Properties predicted by machine learning for known or invented materials (not first-principles results).

[ML-r2SCAN+U] RbCoMn2O6 in P-31m, No. 162: electron effective mass me* along the c direction = 11 m₀